# A fitted model's guesses for materials that may not exist (not simulated directly)

According to ML-r2SCAN meta-GGA, BeAl2SiN4 (I-4) (remark: without LO-TO splitting) has a highest Γ-point phonon frequency of 861 cm-1.